Ca₁₂Hf₈Ag₆Sb₂Au₁₇ (R-3m, #166); ML-DFT (r2SCAN); lowest free-carrier plasma energy: 1.57 eV